Estimates for ideal, clean interfaces

## MgB$_{2}$(10-11) on Sr$_{4}$P$_{2}$O(001)
estimated r²SCAN+rVV10 results
remark: this method failed a lab check: work of separation
work of separation: 0.89 J/m²

## Nb(110)/BiOCl(001)
estimated r²SCAN+rVV10 results
remark: this method failed a lab check: a work of adhesion's change between two substrates
work of separation: 1.2 J/m²

## Pm-3m LiTl(110) on Pmn21 WTe2(001)
estimated r²SCAN+rVV10 results
work of separation: 0.62 J/m²

## BaNbO$_{3}$(110) on Au(111)
estimated r²SCAN+rVV10 results
work of separation: 1.28 J/m²

## TiSi$_{2}$(001) (Fddd) on BaBiO$_{3}$(010)
estimated r²SCAN+rVV10 results
remark: this method failed a lab check: work of separation
work of separation: 2.53 J/m²

## Ce(001)/layered boron nitride-structured BN(0001)
estimated r²SCAN+rVV10 results
remark: this method failed its lab check
work of separation: 0.29 J/m²

## R-3m Ba3V2O8(0001) on P3121 GeO2(10-10)
estimated r²SCAN+rVV10 results
work of separation: 0.61 J/m²

## Pnma ZrPtGe(001) on P-4m2 Ga2AsP(100) [zincblende (110)]
estimated r²SCAN+rVV10 results
remark: this method failed a lab check: work of separation
work of separation: 1.72 J/m²

## cubic GeTe(110) on KLaS$_{2}$(10-14)
estimated r²SCAN+rVV10 results
work of separation: 0.45 J/m²

## Ta$_{2}$GaC(0001) on hexagonal NbN(10-10)
estimated r²SCAN+rVV10 results
work of separation: 4.29 J/m²

## Li$_{2}$AgSb(100) on Ag$_{2}$SiS$_{3}$(001)
estimated r²SCAN+rVV10 results
work of separation: 1.27 J/m²

## BeSe(110) on TiO$_{2}$(101) (I4$_{1}$/amd)
estimated r²SCAN+rVV10 results
work of separation: 1.19 J/m²